Properties predicted by machine learning for materials that may not exist

Sr2Si3O8 [P21] / ML-r2SCAN / max. thickness-mode k² 0.07 %
K3Sr3GaAs4 [No. 186] / ML-r²SCAN+rVV10 and r²SCAN / max. thickness-mode k² 1.50 %
ordered MgGeAs1.5P0.5 [No. 5] / ML-r2SCAN / max. thickness-mode k² 0.11 %
Ba6Ga4Sb7N [No. 6] / ML-r²SCAN+rVV10 and r²SCAN / max. thickness-mode k² 0.49 %
Na3SnF7 [No. 8] / ML-r2SCAN / max. thickness-mode k² 2.31 %
CaY4O7 [No. 31] / ML-r2SCAN / max. thickness-mode k² 8.60 %
Zr11VO24 [No. 1] / ML-r²SCAN+U and HSE06 / max. thickness-mode k² 0.51 %
Ga3IN4 [No. 8] / ML-r2SCAN / max. thickness-mode k² 1.89 %